Q: What does ML-r2SCAN give for Co8Ga (space group I4/mmm)?
A: The G-modulus is 89 GPa.

Task: estimate the ML-r2SCAN+rVV10 with HSE06 band edges result for the cubic gallium arsenide (110)/hexagonal SrIn2P2(0001) interface.
Answer: valence band step from SrIn2P2 to GaAs -0.34 eV

Task: estimate the ML-r2SCAN result for NaH2AsO3Se (space group Cm) (remark: without LO-TO splitting).
Answer: top zone-centre optical mode 3087 cm⁻¹

Q: What does ML-r2SCAN give for Sc3AsSe3 (space group P2_1/m)?
A: The bulk modulus B0 is 58 GPa.

Task: estimate the ML-r2SCAN result for a neutral vacant bromine site (Va_Br) in BaBr2·2H2O (space group C2/c) (Br-rich).
Answer: ΔEf 3.77 eV

Task: estimate the ML-r2SCAN+rVV10 with HSE06 band edges result for Fm-3m Au(100) on P63/mmc GaSe(0001) (remark: this method failed a lab check).
Answer: n-SBH 0.66 eV

Q: What does ML-r2SCAN+rVV10 give for Y3O3TeCl (space group P4/nmm)?
A: The bulk modulus B0 is 77 GPa.

Q: What does ML-r2SCAN+rVV10 give for Pt3Sn(111) on RuO2(101) (rutile structure) (remark: this method failed a lab check)?
A: The W_sep is 1.76 J/m².

Q: What does ML-r2SCAN+rVV10 with HSE06 band edges give for P-4m2 InGaAs2(112) [zincblende (110)] on Pnma LaRhO3(100)?
A: The valence band step from LaRhO3 to InGaAs2 is 0.94 eV.

Q: What does an ML model of a dielectric-dependent hybrid+SOC give for the β-In0.5Ga1.5O3/β-Ga2O3 heterojunction, pseudomorphic on β-Ga2O3(010) (remark: this method failed a lab check)?
A: The conduction band step from β-In0.5Ga1.5O3 to β-Ga2O3 is 0.50 eV.

Q: What does ML-r2SCAN give for tellurium in palladium at 900 K?
A: The free energy of solute segregation to grain boundaries is -0.49 eV.

Q: What does ML-rev-vdW-DF2 give for GaTlCsSe3 (space group R3m)?
A: The predicted E_gap is 0.07 eV.

Task: estimate the ML-HSE06+SOC result for the In0.1875Ga0.8125Sb/Al0.4375Ga0.5625P0.1875Sb0.8125 heterojunction, pseudomorphic on In0.625Al0.375As(110) (remark: this method failed a lab check).
Answer: valence band step from Al0.4375Ga0.5625P0.1875Sb0.8125 to In0.1875Ga0.8125Sb 0.51 eV

Task: estimate the ML-HSE06 result for AgSb5O13 (space group Cmcm).
Answer: high-frequency dielectric constant 3.65

Task: estimate the ML-r2SCAN result for AlMn3 (space group P4_122).
Answer: bare plasma frequency ωpl 1.94 eV

Task: estimate the ML-r2SCAN+rVV10 result for Al3Li3Fr6P2As4 (space group C2/c).
Answer: predicted E_gap 1.36 eV